| Compound | Symmetry | Case | Method | Remark | Result |
|---|---|---|---|---|---|
| TaCu5Pt4 | #123 | - | ML-r²SCAN | - | energy of formation -0.2 eV/atom |
| Zr3GeO8(101)/CaS(100) | - | - | ML-r²SCAN+rVV10 with HSE06 band edges | - | valence offset (film less substrate) -2.0 eV |
| Zr5GaSn3 | #193 | (10-10)-oriented surface | ML-r²SCAN | - | surface energy 1.5 J/m2 |
| YRh on AlGaN2(0001) | - | - | ML-r²SCAN | - | interface energy 0.9 J/m² |
| Y4MoAs3Pd2Au2 | #4 | - | ML-r²SCAN | - | shear modulus 44 GPa |
| MnTe(11-20)/Sr4P2O(101), lattice match 2 | - | - | ML-r²SCAN+rVV10 with HSE06 band edges | - | valence offset (film less substrate) 0.4 eV |
| ScSn3C2S2 | #156 | neutral missing sulfur atom, S-rich regime | ML-r²SCAN | - | defect formation energy 2.6 eV |
| CdZnTe2(112) [zincblende (110)]/RbAgO(100) | - | - | ML-r²SCAN+rVV10 with HSE06 band edges | - | valence offset (film less substrate) 0.5 eV |
| Hf5Si3 on ZnTe(001) | - | - | ML-r²SCAN with HSE06 band edges | this method failed a lab check | electron barrier 1.2 eV |
| Co2Pd3RhAl6 | P-3m1 | - | ML-GGA-PBEsol | - | shear modulus 78 GPa |
| CdS/AlAs0.375Sb0.625 heterojunction, pseudomorphic on GaAs0.8125Sb0.1875(001) | - | - | ML-HSE06 + SOC | this method failed a lab check | hole barrier from the first layer into the second -1.8 eV |
| VNi | #198 | single V ↔ Ni site swap, charge: 0 | ML-r²SCAN | - | energy to exchange two nearby atoms 0.9 eV |